Estimates, from a fitted model

For each compound: ML-estimated energy gap [electronvolts]; ML-estimated modulus of compression [gigapascals]; ML-estimated Young's modulus [gigapascals]; ML-estimated ion-clamped dielectric constant; ML-estimated room-temperature thermal conductivity [W m⁻¹ K⁻¹]
Na0.43K0.57AsSe2 1.89 17.6 24.3 6.1 0.87
monoclinic SAgF$_{3}$ [P2$_{1}$/c] 3.94 22.9 18.8 2.70 0.60
KGa$_{0.1}$In$_{0.9}$Te$_{2}$ 1.70 18.3 28.0 6.6 0.76
ordered Al$_{0.5}$In$_{0.5}$Sb 1.09 52 65 11.8 7.0
H$_{24}$PdN$_{8}$Br$_{2}$ 2.95 15.1 23.8 2.74 2.13
Ag$_{4.25}$Li$_{0.75}$PS$_{4}$Cl$_{2}$ 2.69 38.2 29.4 5.0 0.272
TbGa$_{3}$Te$_{6}$ 0.69 34.7 45.3 9.8 0.89
SnTe0.96Se0.04 [Fm-3m] 0.22 38.5 61 45.1 3.12